| Compound | Space group | Theory | Average sound velocity [km s⁻¹] |
|---|---|---|---|
| InPd<sub>7</sub>SiY<sub>5</sub> | R-3, no. 148 | ML-r2SCAN meta-GGA | 2.17 |
| AlBa<sub>2</sub>CrSe<sub>5</sub> | Cmc2<sub>1</sub>, no. 36 | ML-r²SCAN+rVV10 | 2.32 |
| Ba<sub>6</sub>Ge<sub>7</sub>Pt<sub>3</sub> | R-3m, no. 166 | ML-r2SCAN meta-GGA | 2.11 |
| La<sub>2</sub>O<sub>2</sub>Sc<sub>4</sub>Sn<sub>3</sub> | I4/mmm, no. 139 | ML-r2SCAN meta-GGA | 3.32 |
| Co<sub>7</sub>Ge<sub>7</sub>La<sub>2</sub>N<sub>10</sub>Y<sub>9</sub> | R3c, no. 161 | ML-r2SCAN meta-GGA | 3.76 |
| Al<sub>5</sub>Ca<sub>10</sub>Fe<sub>12</sub>Mg<sub>8</sub>Sc<sub>15</sub> | I-4m2, no. 119 | ML-r2SCAN meta-GGA | 3.32 |
| Ag<sub>2</sub>CaF<sub>8</sub>V | P2/m, no. 10 | ML-r2SCAN meta-GGA | 1.96 |
| As<sub>5</sub>Ca<sub>2</sub>In<sub>5</sub>Sr<sub>3</sub> | P2/m, no. 10 | ML-r²SCAN+rVV10 | 2.58 |
| MgRh2Ca9 | I41/amd | ML-r2SCAN meta-GGA | 2.60 |
| SrPd2In7 | I4/mmm | ML-r2SCAN meta-GGA | 2.19 |
| F<sub>2</sub>NiS<sub>4</sub> | Pca2<sub>1</sub>, no. 29 | ML-r²SCAN+rVV10 | 2.20 |
| La3CoPd | C2/m | ML-r2SCAN meta-GGA | 1.50 |
| NiS<sub>3</sub>TiZr | P-1, no. 2 | ML-r2SCAN meta-GGA | 3.86 |
| Hf8B3NSe4 | R-3m | ML-r2SCAN meta-GGA | 3.38 |
| La2Ag2O2SeS | P4mm | ML-r2SCAN meta-GGA | 2.63 |
| CsH<sub>4</sub>N<sub>2</sub>O<sub>2</sub>RbSi | R-3m, no. 166 | ML-r2SCAN meta-GGA | 2.11 |
| Ac<sub>5</sub>Fe<sub>13</sub>GeIr<sub>3</sub>Pb<sub>3</sub> | P1, no. 1 | ML-r2SCAN meta-GGA | 1.93 |
| Ag<sub>3</sub>Hf<sub>2</sub>Pt<sub>2</sub> | C2/m, no. 12 | ML-r2SCAN meta-GGA | 2.16 |
| Cu<sub>6</sub>Fe<sub>2</sub>Rh | C2/m, no. 12 | ML-r2SCAN meta-GGA | 2.88 |
| BaTa<sub>2</sub>Zn<sub>6</sub> | P6/mmm, no. 191 | ML-r2SCAN meta-GGA | 2.63 |
| CoN<sub>3</sub>Ti<sub>4</sub> | P6<sub>3</sub>/mmc, no. 194 | ML-r2SCAN meta-GGA | 5.51 |
| CaLa6Zn5 | Pbcm | ML-r2SCAN meta-GGA | 2.13 |
| Al<sub>6</sub>Ca<sub>5</sub>Ir<sub>3</sub>Mn<sub>3</sub>Rh<sub>4</sub> | I-4m2, no. 119 | ML-r2SCAN meta-GGA | 2.93 |
| In<sub>3</sub>Rb<sub>2</sub> | I4/mmm, no. 139 | ML-r2SCAN meta-GGA | 1.75 |